Machine-learning estimates, not calculations

Task: estimate the ML-estimated HSE06 result for an interstitial H atom adjacent to Be on the Hf sublattice in monoclinic HfO2 (remark: shallow levels aren't counted).
Answer: (+1/-1) level measured from the valence band maximum 1.12 eV